Values estimated by a neural network for known or invented materials (not simulated directly):

- BiOCl monolayer supported on Ni(100): ML-r2SCAN+rVV10 unrelaxed work of separation 0.7 J/m²